ML estimates for real and hypothetical materials (not first-principles results)

[ML-DFT (r2SCAN)] stack with a mixed oxide of niobium (75%) and uranium (25%) between amorphous SiO₂ and amorphous HfO₂ (remark: a learned potential made the glass; this method failed a lab check; the HfO2 is largely crystalline): threshold shift = -0.259 V
[ML-DFT (r2SCAN)] amorphous SiO2/HfO2 with an oxide layer of 75% Sc and 25% Gd (remark: a learned potential made the glass; this method failed a lab check; the HfO2 is largely crystalline): threshold shift = -0.209 V
[ML-DFT (r2SCAN)] amorphous SiO2/HfO2 with an oxide layer of 50% Gd and 50% Mg (remark: a learned potential made the glass; this method failed a lab check; the HfO2 is largely crystalline): threshold shift = -0.408 V
[ML-DFT (r2SCAN)] stack with a mixed oxide of cerium (50%) and germanium (50%) between amorphous SiO₂ and amorphous HfO₂ (remark: a learned potential made the glass; this method failed a lab check; the HfO2 is largely crystalline): threshold shift = -0.401 V